Rough figures, taken from calculations and perturbed at random.

The approximate DFT-r2SCAN result for the dopant–vacancy binding energy (positive for a bound pair) of migration of the Mn_Ti–Vac_Ti pair in hcp titanium is 0.16 eV.
With exchange and correlation described by approximate DFT-r2SCAN, the (2+/0) transition level above the valence band for a H–H defect pair (H_i–H_i) in theta-alumina is about 2.10 eV.
The approximate r2SCAN (Ansatz, on VASP's structure, k points: 4) number for the electron Schottky barrier shift ΔφBn of sample 2 of the Si0.5Ge0.5/amorphous Ti0.33(Si,Ge)0.67 junction with Si replaced by Al at site 2 of plane 1 (neighbour shell of 1 Ti, 2 Ge and 2 Si) is about 0.2 eV.
Result for the carbon dopant replacing silicon at film site 7, next to 7 Ti and 2 Si atoms, in sample 1 of an amorphous Ti0.62Si0.38 contact to silicon, approximate r2SCAN (Ansatz, unrelaxed) level, segregation energy relative to the bulk: about -0.3 eV.
According to approximate DFT-HSE06, the total energy with the impurity replacing N in the fourth atomic layer of GaN minus that with it at the main interface site for interfacial N-site S in the AlN/GaN(0001) heterostructure (areal density 2.85 × 10¹⁴ cm⁻²) equals about 0.00 eV.
The interfacial work of separation obtained with approximate r2SCAN+rVV10 for BAs(111)B grown on ZrSiO4(100) is 1.3 J m⁻².
Note on ScAs in contact with Si(111) (remark: this method failed its lab check): n-type barrier height with approximate r2SCAN with HSE06 band edges is -0.1 eV.
Estimated upper bound on the 3D migration barrier for Ag hopping between interstitial positions in β-gallium oxide (charge state +1) (approximate DFT-r2SCAN): about 2.33 eV.
Density functional theory with approximate r2SCAN+rVV10 with HSE06 band edges puts the VBO (BiTeI − GeBi2Te4) for the 2D heterostructure GeBi2Te4/BiTeI (remark: this method failed a lab check: barrier for holes) at -0.81 eV.
For the pairing energy (neutral pair from neutral constituents, > 0 is attractive) of an oxygen–hafnium divacancy (VO–VHf) in ferroelectric orthorhombic hafnium oxide (remark: the host may rearrange around v_Hf–v_O(0); v_Hf(0) can rearrange into a lower defect; the host may rearrange around v_Hf(0); v_Hf can rearrange into a lower defect), approximate DFT-HSE06 yields about 6.38 eV.
For reference, the approximate r2SCAN+rVV10 with HSE06 band edges CBO (PbTiO3 − RbLuSe2) for tetragonal PbTiO3(100)/RbLuSe2(11-20) is about -0.91 eV.
When Al- or Ga-site Zn at the Al0.25Ga0.75As-on-GaAs(001) interface (areal density 1.56 × 10¹⁴ cm⁻²) is treated with approximate DFT-HSE06, the ΔE vs. main interface site (Ga site, GaAs atomic layer 1) is 0.01 eV.
Approximate r2SCAN (Ansatz, on VASP's structure) predicts the segregation energy relative to the bulk for interstitial sulfur occupying a film void with 1 Ti, 3 Ge and 3 Si neighbours (site 1) in wide model 3 of the amorphous Ti0.50(Si,Ge)0.50-on-Si0.5Ge0.5 contact to be about -2.31 eV.
Applied to Cu3Au(111) bonded to Sr-terminated SrVO3(001), approximate r2SCAN+rVV10 gives the interfacial work of separation as about 0.7 J m⁻².
With the approximate HSE06 with spin–orbit coupling functional, the electron Schottky barrier shift ΔφBn for the Se dopant occupying void site 3, surrounded by 1 Ti and 6 Si atoms, in the film of amorphous-Ti0.50Si0.50-on-Si contact sample 22 works out to -0.01 eV.
With the approximate DFT-HSE06 functional, the energy at the Ge site in bulk Si0.5Ge0.5 relative to the main interface site for the Si0.5Ge0.5/Si(001) heterojunction with N on an interfacial Ge or Si site (areal density 1.69 × 10¹⁴ cm⁻²) (remark: another sort of site lies lower; the alloy is an ordered stand-in) works out to 0.36 eV.
